Surrogate-model predictions

- monoclinic hafnium(IV) oxide [P2_1/c, No. 14], C–Na defect pair (C_O–Na_Hf): ML-HSE06 binding energy (positive if they attract) (C_O(+1) + Na_Hf(-3) → C_O–Na_Hf(-2)) 1.56 eV